Estimated by a model fitted to DFT

compound & system & method & result \\
\hline
α-quartz SiO2 & interstitial O with the Sc_Si substitutional defect as its nearest neighbour & ML-HSE06 & binding energy in the neutral charge state 1.89 eV \\
monoclinic HfO2 & interstitial N next to interstitial Na & ML-estimated HSE06 & binding energy (positive if they attract) (N_i(+3) + Na_i(+1) → N_i–Na_i(+4)) -0.19 eV \\